Surrogate-model predictions

## Fd-3m ZnGa2O4(100) on F-43m TaRuSb(100)
ML-estimated r2SCAN+rVV10 results
work of separation: 2.56 J/m²

## CuNbO3(110)/Bi2O2Te(101) stack
ML-estimated r2SCAN+rVV10 results
work of separation: 0.6 J/m²

## Ir2Si(001)/La2Hf2O7(110) stack
ML-estimated r2SCAN+rVV10 results
remark: this method failed a lab check: work of separation
work of separation: 1.17 J/m²

## Ta2C(0001)/LaCu2(10-11) stack
ML-estimated r2SCAN+rVV10 results
work of separation: 3.31 J/m²

## SrSe(100)/K2PtCl4(001) stack
ML-estimated r2SCAN+rVV10 results
work of separation: 0.18 J/m²

## FeS2(100)/Si(100) stack
ML-estimated r2SCAN+rVV10 results
work of separation: 1.78 J/m²

## Fm-3m Au(100) on P4/mbm V3B2(100)
ML-estimated r2SCAN+rVV10 results
work of separation: 4.06 J/m²

## Mg(0001)/Pd3Sn(100) stack
ML-estimated r2SCAN+rVV10 results
work of separation: 3.45 J/m²

## HfSe3(001)/ZnPdF6(0001) stack
ML-estimated r2SCAN+rVV10 results
work of separation: 0.36 J/m²

## PtGe(001)/ZnIn2Se4(100) stack
ML-estimated r2SCAN+rVV10 results
remark: this method failed a lab check: work of separation
work of separation: 0.82 J/m²

## VP(10-10)/NaN3(11-20) stack
ML-estimated r2SCAN+rVV10 results
remark: this method failed a lab check: work of separation
work of separation: 0.27 J/m²

## AgScO2(01-12)/HfSe2(0001) stack
ML-estimated r2SCAN+rVV10 results
work of separation: 0.46 J/m²

## LaRh2(110)/Bi(01-12) stack
ML-estimated r2SCAN+rVV10 results
work of separation: 2.28 J/m²

## I4/mmm Pt2Si(100) on I4/mcm Ir3Si(001)
ML-estimated r2SCAN+rVV10 results
work of separation: 3.99 J/m²

## MgCl2(0001)/TaBO4(100) stack
ML-estimated r2SCAN+rVV10 results
work of separation: 0.25 J/m²

## Pnma Ni2Ge(001) on F-43m LiAlGe(110)
ML-estimated r2SCAN+rVV10 results
remark: this method failed a lab check: work of separation
work of separation: 2.44 J/m²